Machine-learning estimates, not calculations

P63/mmc MnSb(10-10) on C2/m Ti8Se3(20-1) | ML-r²SCAN+rVV10 | work of separation: 2.84 J/m²
MnO2(110) (P4_2/mnm) on top of RbH(100) (Fm-3m) | ML-r²SCAN+rVV10 | work of separation: 1.05 J/m²
HfN(100) (Fm-3m) on top of CoSn2(101) (I4/mcm) | ML-r²SCAN+rVV10 | work of separation: 1.85 J/m²
B13C2(01-15) (R-3m) on top of Ir(100) (Fm-3m) | ML-r²SCAN+rVV10 | work of separation: 4.89 J/m²
NaHF2(01-12) (R-3m) on top of Rb2HgO2(001) (I4/mmm) | ML-r²SCAN+rVV10 | work of separation: 0.19 J/m²
PrAlO3(10-14) (R-3c) on top of SiC(110) (F-43m) | ML-r²SCAN+rVV10 | work of separation: 2.86 J/m²
Pt2Si3(10-10) (P6_3/mmc) on top of CuSbS2(001) (Pnma) | ML-r²SCAN+rVV10 (remark: this method failed a lab check: work of separation) | work of separation: 1 J/m²
NbP(001) (I4_1md) on top of Ca2Sn(100) (Pnma) | ML-r²SCAN+rVV10 (remark: this method failed a lab check: work of separation) | work of separation: 1.97 J/m²
Ti2GaC(0001) (P6_3/mmc) on top of GaN(111)A (F-43m) | ML-r²SCAN+rVV10 (remark: this method failed a lab check: work of separation) | work of separation: 5.04 J/m²
6H SiC(0001)A on top of Cs2HgO2(001) (I4/mmm) | ML-r²SCAN+rVV10 | work of separation: 0.37 J/m²
FePt(101) (P4/mmm) on top of SiTe2(01-11) (P-3m1) | ML-r²SCAN+rVV10 | work of separation: 1.96 J/m²
P63/mmc Ti3SiC2(10-12) on P63/mmc Ru(10-11) | ML-r²SCAN+rVV10 | work of separation: 4.47 J/m²